Machine-learning estimates, not calculations

| Compound | Theory | Interfacial work of separation [J m⁻²] |
|---|---|---|
| P63/mcm Sc5Ge3(10-10) on I4/mmm TiAl3(101) | estimated r2SCAN+rVV10 | 2.7 |